Estimated by a model fitted to DFT

| formula | symmetry | case | functional | binding energy Eb (Fermi level at the valence band maximum, isolated defects minus complex) [eV] |
|---|---|---|---|---|
| quartz (SiO2) | P3_221, no. 154 | complex of Cu substituting for Si and K in an interstitial position | ML-hybrid DFT (HSE06) | 0.69 |